formula & symmetry & system & functional & result \\
\hline
Yb4Bi8BrCl3O16 & P4/mmm & - & ML-DFT-r2SCAN & largest ωLO among the polar modes 624 cm^-1 \\
SrZnO2 & Pc, monoclinic & - & ML-DFT-r2SCAN & n_max − n_min 0.04 \\
MnCoCuAs & F-43m, cubic & - & ML-DFT-r2SCAN & wavelength of the dip in reflectivity 484 nm \\
Y3GaTe2 & C2/m, monoclinic & - & ML-DFT-r2SCAN & DOS at the Fermi level 0.20 per eV per atom \\
LaY2Al2Ga3O12 & P-1 & - & ML-DFT-r2SCAN & estimated Eg (direct) 4.9 eV \\
CaHfTi8In10 & Cccm, orthorhombic & - & ML-DFT-r2SCAN & E 137 GPa \\
Sc2Co5B2 & P4/mmm, tetragonal & - & ML-DFT-r2SCAN & ρλ along the worst axis 38 ×10⁻¹⁶ Ω m² \\
SrMg9Pd2 & I41/amd, tetragonal & - & ML-DFT-r2SCAN & imaginary part of the dielectric function at 633 nm 11 \\
AlNO3 & Ama2, orthorhombic & - & ML-r2SCAN+U+rVV10 & net magnetic moment μ 0.00 μB/atom \\
FeP3O11(10-1) & C2/c, monoclinic & - & ML-r2SCAN+U & estimated surface gap 1.8 eV \\
BaSc13P2Ru3 & P-3 & - & ML-DFT-r2SCAN & interband imaginary permittivity ε″ at 5 eV 6.1 \\
Nb2NiSe5 & Cmcm, orthorhombic & - & ML-r2SCAN+rVV10 & daylight transmission at 10 nm thickness 36 % \\
Na2NiF8 & Cm, monoclinic & - & ML-r2SCAN+U & estimated volume deformation potential of the minimum direct band gap 0.6 eV \\
Ba4Ti5In5Mo2 & P4/mmm, tetragonal & - & ML-DFT-r2SCAN & maximum Drude plasma frequency 2.5 eV \\
SiTe2 & I-4, tetragonal & - & ML-DFT-r2SCAN & vibrational Helmholtz energy A_vib at 600 K -194 meV atom⁻¹ \\
Tl2Ge2Se7 & C2/c, monoclinic & - & ML-DFT-r2SCAN & r2SCAN gap without SOC 1.3 eV \\
Mg8AlAg4Rh5 & R-3m, rhombohedral & - & ML-DFT-r2SCAN & interband imaginary permittivity ε″ at 2 eV 13 \\
K5LiO2S & P4/mmm, tetragonal & - & ML-r2SCAN shifted to the HSE06 gap & estimated onset energy in excess of the band gap Eg 0.21 eV \\
I4/mmm Pt2Si(112) on Fd-3m LaRh2(111) & - & - & ML-r2SCAN+rVV10 & shortest nearest-neighbor distance across the interface 2.5 Å \\
Ni5RuGe3 & P3m1, trigonal & - & ML-DFT-r2SCAN & D(EF) 0.47 per eV per atom \\
Mg4Al13ZnPt3 & P2/c, monoclinic & - & ML-DFT-r2SCAN & average interband contribution to Im(ε) in the 800–2500 nm range 59 \\
TlF3 & Pnma & - & ML-DFT-HSE06 & estimated band gap with SOC 3.2 eV \\
Co3Fe4As4 & P4/mmm, tetragonal & - & ML-DFT-r2SCAN & product of resistivity and mean free path 19 ×10⁻¹⁶ Ω m² \\
CdAsGeS2 & C2/m, monoclinic & at 300 K & ML-r2SCAN+rVV10 & frequency at which the normalised accumulated lattice thermal conductivity reaches 90% 107 cm^-1 \\